Estimated by a model fitted to DFT

Within estimated r2SCAN, the Mn_C–V_C complex in the -1 charge state in SiC (4H) is found to have a rate-limiting migration barrier of 4.33 eV.